Machine-learning estimates for possibly hypothetical materials (not simulated directly).

When Pb12H10P4Se3 in P-1 is calculated with ML-r2SCAN+rVV10 shifted to the HSE06 gap, the direct absorption edge (α = 10 μm⁻¹) is 2.10 eV.
We ran ML-r2SCAN+rVV10 on the interface between Re (0001) and NbSi2 (11−21) (remark: this method failed a lab check) and found that its work of adhesion Wad (at most 2γ_metal) is 4.69 J/m2.
When AlGa3NiLa in Cmcm is calculated with ML-r2SCAN, the volume-normalized absorption cross section of a small nanosphere in water (700–1350 nm) is 3.99 μm²/μm³.
We ran ML-r2SCAN+rVV10 on the interface between Na (110) and Mo-terminated MoC (0001) and found that its interlayer distance at the interface is 2.88 angstrom.
We ran ML-r2SCAN on Al3CuIr2Hf3 in P-62m and found that its resistivity × MFP along the best axis is 10.3 ×10⁻¹⁶ Ω m².
When the cubic ZnS (110)/HfB2 (0001) interface is calculated with ML-r2SCAN+rVV10, the closest atomic contact across the interface is 2.44 angstrom.
We ran ML-r2SCAN with HSE06's shift on amorphous Mg-Si-Y-O (cation ratio Mg:Si:Y = 59:28:13) (remark: a learned potential made the glass; this method failed a lab check) and found that its n at 633 nm is 1.691.
We ran ML-HSE06 on KGaPPdS6 in P21/m and found that its predicted SOC-corrected band gap is 1.79 eV.